Surrogate-model predictions

- anatase TiO2 [I41/amd], Ga on Ti's site next to La on Ti's site: ML-hybrid DFT (HSE06) binding energy (positive if they attract) (Ga_Ti(0) + La_Ti(+2) → Ga_Ti–La_Ti(+2)) 0.71 eV
- romarchite (stannous oxide), In dopant on a Sn site next to a Te dopant on an O site (In_{Sn}–Te_{O}): surrogate hybrid DFT (HSE06) binding energy (positive if they attract) (In_Sn(-1) + Te_O(0) → In_Sn–Te_O(-1)) 0.08 eV
- HfO2 (hafnia) [Pca21, No. 29], P dopant on an O site next to an interstitial Ni atom (P_{O}–Ni_{i}): ML-hybrid DFT (HSE06) binding energy (positive if they attract) (Fermi level at the host's own trapped hole's level) -4.52 eV
- diamond (carbon), substitutional Si next to substitutional Te (Si_{C}–Te_{C}): estimated hybrid DFT (HSE06) binding energy (positive if they attract) (Si_C(0) + Te_C(+2) → Si_C–Te_C(+2)) -1.25 eV
- α-aluminum oxide, Ca dopant on an Al site next to an interstitial Fe atom (Ca_{Al}–Fe_{i}): ML-estimated hybrid DFT (HSE06) binding energy (positive if they attract) (Ca_Al(-1) + Fe_i(+1) → Ca_Al–Fe_i(0)) 0.68 eV
- monoclinic gallium(III) oxide, interstitial K atom next to an O self-interstitial (K_{i}–O_{i}): ML-estimated hybrid DFT (HSE06) binding energy (positive if they attract) (K_i(+1) + O_i(-2) → K_i–O_i(-1)) 1.57 eV
- zinc-blende ZnSe [F-43m], Be on Zn's site next to interstitial Cl: estimated hybrid DFT (HSE06) binding energy (positive if they attract) (Be_Zn(0) + Cl_i(+1) → Be_Zn–Cl_i(+1)) 0.41 eV
- c-indium(III) oxide, Lu dopant on an In site next to an interstitial N atom (Lu_{In}–N_{i}): surrogate hybrid DFT (HSE06) binding energy (positive if they attract) (between neutral defects) 0.3 eV
- sinoite (disilicon dinitride oxide), Li dopant on a Si site next to a P dopant on a Si site (Li_{Si}–P_{Si}): estimated hybrid DFT (HSE06) binding energy (positive if they attract) (Li_Si(-3) + P_Si(+1) → Li_Si–P_Si(-2)) 2.57 eV
- 2H-WS2 [P63/mmc], Be on W's site next to Y on W's site: estimated hybrid DFT (HSE06) binding energy (positive if they attract) (Fermi level at the conduction band's bottom) -1.26 eV
- GaN (gallium(III) nitride), interstitial Co atom next to a N self-interstitial (Co_{i}–N_{i}): surrogate hybrid DFT (HSE06) binding energy (positive if they attract) (Co_i(+1) + N_i(+1) → Co_i–N_i(+2)) 0.46 eV
- GaAs (gallium(III) arsenide), As antisite on the Ga site next to a Nb dopant on a Ga site (As_{Ga}–Nb_{Ga}): surrogate hybrid DFT (HSE06) binding energy (positive if they attract) (As_Ga(+1) + Nb_Ga(0) → As_Ga–Nb_Ga(+1)) 0.27 eV
- tetragonal STO, Fe dopant on a Sr site next to a vacancy on the O sublattice (Fe_{Sr}–V_{O}): surrogate hybrid DFT (HSE06) binding energy (positive if they attract) (Fe_Sr(-1) + v_O(+2) → Fe_Sr–v_O(+1)) 0.24 eV
- 2H-molybdenum disulphide [P63/mmc, No. 194], C dopant on a Mo site next to a La dopant on a Mo site (C_{Mo}–La_{Mo}): ML-predicted hybrid DFT (HSE06) binding energy (positive if they attract) (C_Mo(0) + La_Mo(0) → C_Mo–La_Mo(0)) 1.56 eV
- 4H-silicon carbide, N dopant on a C site next to an interstitial Cu atom (N_{C}–Cu_{i}): ML-estimated hybrid DFT (HSE06) binding energy (positive if they attract) (N_C(+1) + Cu_i(-1) → N_C–Cu_i(0)) 1.1 eV
- ordered Hf0.5Zr0.5O2 [Pc, No. 7], Al dopant on a Hf site next to an interstitial Li atom (Al_{Hf}–Li_{i}), atomically ordered alloy: ML-estimated hybrid DFT (HSE06) binding energy (positive if they attract) (Al_Hf(-1) + Li_i(0) → Al_Hf–Li_i(-1)) 0.67 eV
- alpha-quartz silicon dioxide, Te dopant on an O site next to an interstitial Cu atom (Te_{O}–Cu_{i}): ML-hybrid DFT (HSE06) binding energy (positive if they attract) (Te_O(+1) + Cu_i(+1) → Te_O–Cu_i(+2)) 0.16 eV
- AlN (aluminum nitride), B dopant on an Al site next to a Cl dopant on a N site (B_{Al}–Cl_{N}): ML-estimated hybrid DFT (HSE06) binding energy (positive if they attract) (between neutral defects) 1.57 eV
- HfSiO4 [I41/amd], Na on Hf's site next to Sn on Hf's site: ML-hybrid DFT (HSE06) binding energy (positive if they attract) (Na_Hf(-3) + Sn_Hf(-2) → Na_Hf–Sn_Hf(-5)) -1.69 eV
- monoclinic ZrO2 [P21/c], interstitial F next to interstitial O: ML-estimated hybrid DFT (HSE06) binding energy (positive if they attract) (F_i(-1) + O_i(0) → F_i–O_i(-1)) 0.32 eV
- α-quartz GeO2 [P3121], interstitial Be next to interstitial Mn: surrogate hybrid DFT (HSE06) binding energy (positive if they attract) (Be_i(+2) + Mn_i(0) → Be_i–Mn_i(+2)) 0.54 eV
- beta-silicon nitride [P63/m, No. 176], Ga dopant on a N site next to a vacancy on the Si sublattice (Ga_{N}–V_{Si}): ML-predicted hybrid DFT (HSE06) binding energy (positive if they attract) (Ga_N(+2) + v_Si(0) → Ga_N–v_Si(+2)) 7.61 eV
- 2H-tungsten diselenide, Si dopant on a W site next to an interstitial K atom (Si_{W}–K_{i}): ML-predicted hybrid DFT (HSE06) binding energy (positive if they attract) (between neutral defects) 1.56 eV
- wurtzite BeO [P63mc], Si on Be's site next to a vacancy of Be: ML-hybrid DFT (HSE06) binding energy (positive if they attract) (between neutral defects) 11.48 eV
- zincblende Si0.5Ge0.5 [F-43m, No. 216], As dopant on a Si site next to a Br dopant on a Ge site (As_{Si}–Br_{Ge}), atomically ordered alloy: ML-estimated hybrid DFT (HSE06) binding energy (positive if they attract) (As_Si(+1) + Br_Ge(0) → As_Si–Br_Ge(+1)) 0.78 eV
- diamond-cubic Ge [Fd-3m], C on Ge's site next to Sb on Ge's site: estimated hybrid DFT (HSE06) binding energy (positive if they attract) (C_Ge(0) + Sb_Ge(+1) → C_Ge–Sb_Ge(+1)) -0.05 eV
- ZnO (zinc(II) oxide), Lu dopant on a Zn site next to an interstitial F atom (Lu_{Zn}–F_{i}): ML-estimated hybrid DFT (HSE06) binding energy (positive if they attract) (Lu_Zn(+1) + F_i(0) → Lu_Zn–F_i(+1)) 0.54 eV
- InP (indium(III) phosphide), Mn dopant on an In site next to a P antisite on the In site (Mn_{In}–P_{In}): surrogate hybrid DFT (HSE06) binding energy (positive if they attract) (Mn_In(-1) + P_In(+1) → Mn_In–P_In(0)) 0.55 eV
- rhombohedral perovskite LAO, C dopant on an Al site next to a Sr dopant on a La site (C_{Al}–Sr_{La}): surrogate hybrid DFT (HSE06) binding energy (positive if they attract) (Fermi level at the valence band's top) 0.38 eV
- BN (boron nitride) [F-43m, No. 216], Cl dopant on a N site next to an interstitial Cl atom (Cl_{N}–Cl_{i}): ML-predicted hybrid DFT (HSE06) binding energy (positive if they attract) (Fermi level at mid-gap) 0.39 eV
- Si (silicon), substitutional Pd next to an interstitial Co atom (Pd_{Si}–Co_{i}): estimated hybrid DFT (HSE06) binding energy (positive if they attract) (Fermi level at the conduction band's bottom) 1.17 eV
- CdTe (cadmium telluride), Ge dopant on a Cd site next to an interstitial C atom (Ge_{Cd}–C_{i}): estimated hybrid DFT (HSE06) binding energy (positive if they attract) (between neutral defects) 0.82 eV